# Approximate values from a learned model for real and hypothetical materials (not first-principles results)

Na(110)–MgF$_2$(100) (rutile type) interface
functional: ML-r2SCAN+rVV10
remark: this method failed a lab check
reversible work per unit area to separate the interface into two free surfaces: 0.28 J m⁻²

(0 0 1)-oriented tetragonal GeMoO$_5$ surface (P4/n), from the bulk band edges
functional: ML-hybrid DFT (HSE06)
ionization potential: 9.65 eV

cubic Ag$_3$NbTe$_4$ (P$\bar{4}$3m), Nb$_{i}$ center
functional: ML-r2SCAN+rVV10 with HSE06 band edges
remark: further charges may be stable
acceptor level (0/−1) above E$_v$: 1.32 eV

triclinic C$_8$H$_{20}$N$_6$NiS$_2$ (P$\bar{1}$), S$_{i}$ center
functional: ML-r2SCAN with HSE06 band edges
remark: further charges may be stable
acceptor level (0/−1) above E$_v$: 2.77 eV

(0 1 0)-oriented monoclinic Zn$_5$In$_3$ surface (C2/c)
functional: ML-BEEF-vdW, on RPBE's structures
BEEF-vdW adsorption energy of CO: -0.11 eV

triclinic C$_{20}$Na$_{14}$O$_2$ (P$\bar{1}$), Vac$_{Na}$ center
functional: ML-hybrid DFT (HSE06)
remark: further charges may be stable
acceptor level (0/−1) above E$_v$: 0.33 eV

hexagonal PtVS$_2$ (P6$_3$/mmc)
functional: ML-r2SCAN+rVV10
enthalpy of formation: -0.80 eV/atom

FeRh2Si3 (Cmmm), (131) surface
functional: ML-DFT (r2SCAN)
workfunction: 4.84 eV